ML estimates for possibly hypothetical materials (not first-principles results).

Crystal & Space group & Theory & Result \\
\hline
Ba2SbI & R-3m & ML-r2SCAN and r2SCAN+rVV10 & high-frequency dielectric constant ε∞ 5.96 \\
B2LuO6Y & Fmm2 & ML-HSE & high-frequency dielectric constant ε∞ 3.09 \\
Ba2HfO6Pu & R-3 & ML-HSE & high-frequency dielectric constant ε∞ 4.19 \\
Mg2SbCl2 & C2/m & ML-r2SCAN and r2SCAN+rVV10 & high-frequency dielectric constant ε∞ 5.13 \\
Si2SnO6 & P321 & ML-HSE06, on the structure from r2SCAN & ε∞ (HSE06) 2.90 \\
BiCsNb2O7 & P-1 & ML-HSE & high-frequency dielectric constant ε∞ 4.04 \\
Cu2La2O5 & Cmcm & ML-HSE & high-frequency dielectric constant ε∞ 5.11 \\
Zn2GeO4 & Fd-3m & ML-r²SCAN & electronic contribution to the dielectric constant from r2SCAN 4.06 \\